formula; space group; system; functional; remark; result
GaNpO4; P2/c; -; ML-r2SCAN+U, with HSE06's ε∞; -; low-frequency dielectric constant 19.4
amorphous Si49Al32Ba19 oxynitride with 19% N; -; -; ML-r2SCAN with HSE06's shift; "a learned potential made the glass; this method failed a lab check"; predicted optical band gap Eg from the Tauc plot 5.30 eV
In2O3-ZrO2 glass (molar ratio 90.5:9.5); -; -; ML-r2SCAN+rVV10; a learned potential made the glass; ρ 6.81 g/cc
La2ScGaO6; #14; temperature: 300 K; ML-r2SCAN meta-GGA; -; lattice thermal conductivity κl in the absence of isotopic disorder 4.5 W m-1 K-1